Machine-learning estimates, not calculations

crystal, space group, case, functional, remark, result
"Hf0.5Zr0.5O2 in hafnia's polar orthorhombic form, with Hf and Zr in alternate (001) planes", -, Y at a site normally held by Zr next to the Li_Hf substitutional defect, estimated HSE06, -, binding energy (attraction positive) for Li_Hf(+1) + Y_Zr(-1) → Li_Hf–Y_Zr(0) 1.14 eV
MgO, Fm-3m, Hf substituting for Mg immediately neighbouring the O vacancy, ML-HSE06, -, charge-conserving binding energy for Hf_Mg(+2) + v_O(0) → Hf_Mg–v_O(+2) 0.18 eV
zinc-blende ZnS, -, sulfur vacancy beside nickel on the zinc site, ML-predicted HSE06, shallow levels aren't counted, ε(+1/0) − E_V 1.36 eV
3C-SiC, F-43m, C_Si-Ni_i complex, ML-estimated HSE06, -, binding energy of the pair in charge state +1 1.11 eV
wurtzite BeO, -, nearest-neighbor pair of a Ge atom occupying a Be site and a Ca_Be substitution, ML-predicted HSE06, shallow levels aren't counted, 0/-2 charge-state transition energy above the VBM 7.96 eV
monoclinic ZrO2, -, Sc substituting for Zr and a single Li interstitial on neighbouring sites, ML-estimated HSE06, -, binding energy (attraction positive) for Sc_Zr(0) + Li_i(+1) → Sc_Zr–Li_i(+1) 0.28 eV
Y2O3, -, "Co in interstitial configuration in charge state -1, bixbyite", ML-predicted r2SCAN, -, migration barrier 0.97 eV
silicon, -, nearest-neighbor pair of a Cr atom at an interstitial site and Te replacing a Si atom, ML-estimated HSE06, shallow levels aren't counted, transition level above valence band (+1/0) 1.1 eV